Estimates, from a fitted model

# ML-estimated bulk modulus [GPa]
CrC1.4Ga0.6 183
CrPrSb3 81
GdH4C2 45.4
Cr0.79V0.21O2 199
FeSiAu2 155
SnGaBa 39.8
Zr2Ce2O7 167
VSb 84
Y6Dy6S17 80
SnCeTe 56
AgH (No. 186) 54
K2SBr6 16.4
PdAlBaF9 34.8
Ca0.12Al1.98Si3Fe0.47Mn2.33Cu0.1O12 175
MnHf2Sm2TeS7 60
TlPS2 (No. 166) 19.1